Surrogate-model predictions

ML-estimated r2SCAN+rVV10 run on Pt5Se4(001)/Ta5B6(010) finished: work of interfacial separation = 2.18 J/m2
ML-estimated r2SCAN+rVV10 run on Co2Al9(101)/Rb2Te(111) (remark: this method failed a lab check: work of separation) finished: work of interfacial separation = 0.65 J/m2
ML-estimated r2SCAN+rVV10 run on Pm-3m TiRu(100) on Fdd2 Ba3P4(100) (remark: this method failed a lab check: work of separation) finished: work of interfacial separation = 3.09 J/m2